Surrogate-model predictions

We ran ML-estimated DFT-HSE06 on W on Hf's site next to interstitial Cr in HfO2 (space group Pca21) (remark: shallow levels aren't counted) and found that its E(−1/−2) - E_VBM is 4.88 eV. When Ca on Al's site next to Si on Al's site in theta-Al2O3 (space group C2/m) is calculated with ML-DFT-HSE06 (remark: shallow levels aren't counted), the E(+1/0) - E_VBM is 0.48 eV. We ran ML-estimated DFT-HSE06 on Sc on Ga's site next to Te on P's site in zinc-blende GaP (space group F-43m) and found that its E_bind (positive = bound) for E_F = E_v + E_g/2 is 0.07 eV. We ran surrogate DFT-HSE06 on the carbon–nitrogen complex (C(N)–N(i)) in 2H-AlN and found that its E_bind (positive = bound) for n-type limit, E_F = E_c is -1.2 eV. When the magnesium–yttrium complex (Mg(La)–Y(La)) in rhombohedral LaAlO3 (space group R-3c, rhombohedral) is calculated with estimated DFT-HSE06, the E_bind (positive = bound) for neutral defects is 0.06 eV. We ran surrogate DFT-HSE06 on interstitial platinum (Pt(i)) diffusion in rutile SnO2 (+4 charge state) and found that its migration barrier is 1.8 eV. When the chlorine–sodium complex (Cl(i)–Na(i)) in Ge-I is calculated with surrogate DFT-HSE06, the E_bind (positive = bound) for Cl(i)× + Na(i)• + e⁻ → (Cl(i)–Na(i))× is 0.43 eV. We ran estimated DFT-HSE06 on the selenium–strontium complex (Se(O)–Sr(Zr)) in monoclinic ZrO2 and found that its E_bind (positive = bound) for Se(O)× + Sr(Zr)′′ → (Se(O)–Sr(Zr))′′ is 0.39 eV. When Br migration by the interstitial mechanism in ZnSe (space group F-43m) (zinc-blende, charge +1) is calculated with ML-DFT-r2SCAN, the migration barrier is 0.68 eV. We ran estimated DFT-HSE06 on the beryllium–gallium complex (Be(Si)–Ga(C)) in 4H-SiC (space group P63mc, hexagonal) (remark: shallow levels aren't counted) and found that its E(−1/−2) - E_VBM is 2.09 eV. We ran ML-predicted DFT-HSE06 on the iron–yttrium complex (Fe(La)–Y(La)) in A-La2O3 (remark: shallow levels aren't counted) and found that its E_CBM - E(0/−1) is 2.56 eV. When the copper–titanium complex (Cu(Mg)–Ti(Mg)) in MgO (space group Fm-3m, cubic) is calculated with ML-predicted DFT-HSE06, the E_bind (positive = bound) for Cu(Mg)× + Ti(Mg)• → (Cu(Mg)–Ti(Mg))• is 0.63 eV. We ran ML-predicted DFT-HSE06 on the vacancy–beryllium complex (v(O)–Be(i)) in zircon-type HfSiO4 (remark: shallow levels aren't counted) and found that its E(−2/−3) - E_VBM is 6.85 eV. When the arsenic–iodine complex (As(Hf)–I(O)) in ordered Hf0.5Zr0.5O2 (space group Pc, monoclinic) (ordered mixed crystal) is calculated with surrogate DFT-HSE06, the E_bind (positive = bound) for neutral defects is 3.13 eV. We ran estimated DFT-r2SCAN on Mg migration by the interstitial mechanism in SiO2 (space group P3221) (α-quartz, charge 0) and found that its migration barrier is 0.47 eV. We ran ML-DFT-HSE06 on the calcium–fluorine complex (Ca(In)–F(i)) in c-In2O3 (remark: shallow levels aren't counted) and found that its E_CBM - E(−1/−2) is 1.04 eV. When the aluminum–manganese complex (Al(Si)–Mn(i)) in c-Si is calculated with surrogate DFT-HSE06, the E_bind (positive = bound) for p-type limit, E_F = E_v is 1.2 eV. We ran ML-predicted DFT-HSE06 on the carbon–tungsten complex (C(N)–W(B)) in hexagonal BN and found that its E_bind (positive = bound) for C(N)′ + W(B)• → (C(N)–W(B))× is 2.31 eV. We ran ML-estimated DFT-HSE06 on Zn on Ga's site next to interstitial Ni in zinc-blende GaAs (space group F-43m) (remark: shallow levels aren't counted) and found that its E(+1/0) - E_VBM is 0.37 eV. When the indium–zinc complex (In(W)–Zn(W)) in 2H-WSe2 is calculated with ML-estimated DFT-HSE06, the E_bind (positive = bound) for In(W)′ + Zn(W)× → (In(W)–Zn(W))′ is 0.45 eV. When the arsenic–vacancy complex (As(B)–v(As)) in zincblende BAs is calculated with surrogate DFT-HSE06 (remark: shallow levels aren't counted), the E_CBM - E(+1/0) is 0.8 eV. When interstitial Cl next to interstitial F in C (space group Fd-3m) is calculated with ML-predicted DFT-HSE06 (remark: shallow levels aren't counted), the E(0/−1) - E_VBM is 4.14 eV. When Ti migration by the vacancy mechanism in CoSi2 (space group Fm-3m) (fluorite-type, on Si's site, paired with a vacancy of Si) is calculated with ML-DFT-r2SCAN, the migration barrier is 1.99 eV. When the sodium–zinc complex (Na(Si)–Zn(Si)) in sinoite (Si2N2O) is calculated with ML-predicted DFT-HSE06, the E_bind (positive = bound) for Na(Si)′ + Zn(Si)′ → (Na(Si)–Zn(Si))′′ is 0.41 eV.